ML estimates for possibly hypothetical materials.

formula  symmetry  theory  remark  result
V$_{2}$Ge$_{2}$O$_{7}$  P$\bar{1}$  ML-HSE06, on the structure from r2SCAN+U  -  high-frequency dielectric constant 3.9
F$\bar{4}$3m NiMnSb(111)/P4$_{2}$/mnm GeO$_{2}$(100) junction, coincidence cell 2  -  ML-r2SCAN+rVV10  this method failed a lab check  work of separation 1.4 J/m^2
P$\bar{4}$m2 Si$_{3}$Ge(112) [diamond structure (110)]/Imma Zn$_{2}$SnO$_{4}$(010) [spinel (110)] heterostructure  -  ML-r2SCAN+rVV10 with HSE06 band edges  -  valence band offset ΔE$_{v}$ (positive if lower in the substrate) 2.5 eV
CsRb$_{3}$Sr$_{4}$Bi$_{3}$Sb  Pnma  ML-r²SCAN  -  low-frequency dielectric constant 14